{"compound": "Al7CuNa2", "space_group": "P4mm, no. 99", "system": "copper–sodium anti-site defect pair, charge: 0", "method": "ML-r2SCAN", "energy to exchange two nearby atoms [eV]": 1.25}
{"compound": "F6PdZn (01-12) surface", "space_group": "R-3, no. 148", "method": "ML-r2SCAN+rVV10", "surface energy [J/m²]": 0.53}
{"compound": "BiIn2Te", "space_group": "R32, no. 155", "method": "ML-r2SCAN", "formation energy [eV per atom]": -0.18}
{"compound": "interface of AgNbO3 with AgTaO3, (001) orientation, at the in-plane lattice constant of BiInO3", "method": "an ML model of a dielectric-dependent hybrid + spin-orbit coupling", "remark": "this method failed a lab check", "electron barrier from the first layer into the second [eV]": 0.72}